Estimates, from a fitted model

For each compound: ML-estimated band gap [eV]; ML-estimated formation enthalpy [eV/at.]; ML-estimated α_L [10⁻⁶ K⁻¹]; ML-estimated thermal conductivity [W/(m K)]
Cd2As2H4O9 = 4.31 -1.35 11.1 2.62
RbMgPO4 (rubidium magnesium phosphate) = 7.26 -2.86 16.5 1.79
Ce2N1.96Cd0.04S = 1.90 -2.00 10.0 5.1
Cl6LuO9Ru3 = 1.36 -1.21 18.9 2.89
Pb6Sb2P6MnO25 = 3.33 -2.06 14.0 1.23
Na3Sb0.9As0.1S3 = 2.63 -1.01 27.9 0.97
TlGe3Br13 = 3.29 -0.76 29.4 0.452
Cd0.94Hg0.06Se = 1.48 -0.70 3.5 3.05